## Zn2GeSiP4 (I-42m)
ML-r2SCAN results
Debye temperature Θ_D based on the mean phonon frequency ⟨ω⟩: 510 K

## DyWN3 (P21/m)
ML-r2SCAN results
Debye temperature Θ_D based on the mean phonon frequency ⟨ω⟩: 737 K

## KSbF6 (potassium hexafluoroantimonate) (R-3)
ML-r2SCAN results
Debye temperature Θ_D based on the mean phonon frequency ⟨ω⟩: 533 K

## AlFe6Ge6 (P6/mmm)
ML-r2SCAN results
Debye temperature Θ_D based on the mean phonon frequency ⟨ω⟩: 374 K

## Ge3O (P-4m2)
ML-r2SCAN results
Debye temperature Θ_D based on the mean phonon frequency ⟨ω⟩: 427 K

## Th5Si4 (P2_1/c)
ML-r2SCAN results
Debye temperature Θ_D based on the mean phonon frequency ⟨ω⟩: 286 K

## RaThI6 (Pmma)
ML-r²SCAN+rVV10 results
Debye temperature Θ_D based on the mean phonon frequency ⟨ω⟩: 142 K

## YN (F-43m)
ML-r2SCAN results
Debye temperature Θ_D based on the mean phonon frequency ⟨ω⟩: 598 K

## BiRh (P-62m)
ML-r2SCAN results
Debye temperature Θ_D based on the mean phonon frequency ⟨ω⟩: 208 K

## PbZrS3 (Pnma)
ML-r2SCAN results
Debye temperature Θ_D based on the mean phonon frequency ⟨ω⟩: 342 K

## ZnSnSbO6 (P312)
ML-r2SCAN results
Debye temperature Θ_D based on the mean phonon frequency ⟨ω⟩: 657 K

## CaVAsO6 (P4_2nm)
ML-r²SCAN+U results
Debye temperature Θ_D based on the mean phonon frequency ⟨ω⟩: 771 K

## Co35SiB14P9 (I4/mcm)
ML-r2SCAN results
Debye temperature Θ_D based on the mean phonon frequency ⟨ω⟩: 621 K

## CaVP4O12 (C2/c)
ML-r2SCAN results
Debye temperature Θ_D based on the mean phonon frequency ⟨ω⟩: 996 K

## Cs3Nb2Br9 (P6_3/mmc)
ML-r²SCAN+rVV10 results
Debye temperature Θ_D based on the mean phonon frequency ⟨ω⟩: 205 K

## Ca2Zn5Si8O22(OH)2 (C2/m)
ML-r2SCAN results
Debye temperature Θ_D based on the mean phonon frequency ⟨ω⟩: 1039 K

## Ga4Sb3P (I-42m)
ML-r²SCAN+rVV10 results
Debye temperature Θ_D based on the mean phonon frequency ⟨ω⟩: 327 K

## C6H8B2O4 (P-1)
ML-r²SCAN+rVV10 results
Debye temperature Θ_D based on the mean phonon frequency ⟨ω⟩: 2153 K

## SrCu(TeO3)2 (Cmc2_1)
ML-r2SCAN results
Debye temperature Θ_D based on the mean phonon frequency ⟨ω⟩: 605 K

## Ga4N3As (I-42m)
ML-r²SCAN+rVV10 results
Debye temperature Θ_D based on the mean phonon frequency ⟨ω⟩: 661 K

## Ga12Si3Sn2 (Im-3m)
ML-r2SCAN results
Debye temperature Θ_D based on the mean phonon frequency ⟨ω⟩: 272 K

## Sr4AlTaO8 (Cmmm)
ML-r2SCAN results
Debye temperature Θ_D based on the mean phonon frequency ⟨ω⟩: 605 K

## C8H9F8Ge4MgSb (P4/nmm)
ML-r²SCAN+rVV10 results
Debye temperature Θ_D based on the mean phonon frequency ⟨ω⟩: 1461 K

## Cs2NiPd(CN)6 (Fm-3m)
ML-r2SCAN results
Debye temperature Θ_D based on the mean phonon frequency ⟨ω⟩: 970 K